Surrogate-model predictions

Formula  Method  Remark  Result
I4/mmm Hf3Te2(001) on Fd-3m La2Hf2O7(110)  ML-estimated r2SCAN+rVV10  this method failed a lab check: work of separation  work of interfacial separation 0.33 J m-2
baddeleyite-type HfO$_{2}$(111)–Y(0001) interface  ML-estimated r2SCAN+rVV10  this method failed a lab check: a work of adhesion's change between two substrates  work of separation (WoS) 1.96 J m-2
Pm-3m NdCd(100) on Im-3m Nb(110)  ML-estimated r2SCAN+rVV10  -  work of interfacial separation 2.88 J m-2
P-3m1 NiTe2(0001) on P6222 NbSi2(10-10)  ML-estimated r2SCAN+rVV10  -  work of interfacial separation 1.69 J m-2
YZn(110) (Pm$\bar{3}$m) grown on ZnGa$_{2}$O$_{4}$(110) (Fd$\bar{3}$m)  ML-estimated r2SCAN+rVV10  this method failed a lab check: work of separation  work of interfacial separation 2.9 J m-2
Hf$_{3}$AlN(010) (Cmcm) grown on LaCuO$_{3}$(11$\bar{2}$0) (R$\bar{3}$c)  ML-estimated r2SCAN+rVV10  -  work of interfacial separation 6.54 J m-2
Pm-3m TmMg(100) on Pnma ZrGe(110)  ML-estimated r2SCAN+rVV10  -  work of interfacial separation 2.63 J m-2
CdS(110) (F$\bar{4}$3m) grown on CaMg$_{2}$Bi$_{2}$(0001) (P$\bar{3}$m1)  ML-estimated r2SCAN+rVV10  -  work of interfacial separation 0.87 J m-2
TmAu(100) (Pm$\bar{3}$m) grown on RbGeI$_{3}$(100) (Pm$\bar{3}$m)  ML-estimated r2SCAN+rVV10  this method failed a lab check: work of separation  work of interfacial separation 1.76 J m-2
CdSnP$_{2}$(110) (I$\bar{4}$2d) grown on Cu$_{2}$HgSiTe$_{4}$(110) (I$\bar{4}$2m)  ML-estimated r2SCAN+rVV10  -  work of interfacial separation 0.87 J m-2
LaCuO$_{3}$(01$\bar{1}$2) (R$\bar{3}$c) grown on Co$_{2}$AlSi$_{2}$(01$\bar{1}$1) (P$\bar{3}$m1)  ML-estimated r2SCAN+rVV10  -  work of interfacial separation 4.33 J m-2
MoC(10$\bar{1}$0) (P$\bar{6}$m2) grown on Nb$_{3}$S$_{4}$(10$\bar{1}$0) (P6$_{3}$/m)  ML-estimated r2SCAN+rVV10  -  work of interfacial separation 2.21 J m-2